Estimated by a model fitted to DFT

Pt(111) on LiTaO3(11−20) (lithium niobate structure) by ML-estimated r2SCAN+rVV10 (remark: this method failed a lab check: a work of adhesion's change between two substrates) -> ideal work of separation 1.33 J m-2
P4/nmm ThOSe(001) on I4/m Ba2CaWO6(110) by ML-estimated r2SCAN+rVV10 -> ideal work of separation 0.57 J m-2
cubic ThN(111)/cubic InAs(100) by ML-estimated r2SCAN+rVV10 (remark: this method failed a lab check: work of separation) -> ideal work of separation 2.11 J m-2
Pb(111)–andalusite-structured Al₂SiO₅(001) interface by ML-estimated r2SCAN+rVV10 (remark: this method failed a lab check: a work of adhesion's change between two substrates) -> ideal work of separation 0.44 J m-2
Pnma SnS(100) on Pm-3m KZnF3(110) by ML-estimated r2SCAN+rVV10 -> ideal work of separation 0.37 J m-2
F-43m BeTe(110) on Fm-3m NaCl(100) by ML-estimated r2SCAN+rVV10 -> ideal work of separation 0.19 J m-2
tetragonal WSi₂(101)/hexagonal FeSn(202̄1) by ML-estimated r2SCAN+rVV10 -> ideal work of separation 2.41 J m-2
tetragonal Mo₂B(001)/CsCl-type HoHg(100) by ML-estimated r2SCAN+rVV10 -> ideal work of separation 3.58 J m-2
P63/mmc Zn(10-10) on P2/c LuTaO4(010) by ML-estimated r2SCAN+rVV10 (remark: this method failed a lab check: work of separation) -> ideal work of separation 0.39 J m-2
tetragonal TiAl₃(101)/orthorhombic P₂O₅(100) by ML-estimated r2SCAN+rVV10 (remark: this method failed a lab check: work of separation) -> ideal work of separation 0.8 J m-2
Pb(001)–Co-terminated FeSi-structured CoSi(111) interface by ML-estimated r2SCAN+rVV10 (remark: this method has passed no lab check, and failed one on pairs that react) -> ideal work of separation 1.56 J m-2
Ti(0001)–TiAl-terminated antiperovskite-structured Ti₃AlC(001) interface by ML-estimated r2SCAN+rVV10 (remark: this method has passed no lab check, and failed one on pairs that react) -> ideal work of separation 3.58 J m-2